Output of a DFT surrogate

Calculations on triclinic Ca4Zn14Pd7RuPt21 (P1) with ML-r2SCAN+rVV10 yield a plasma frequency of 2.70 eV.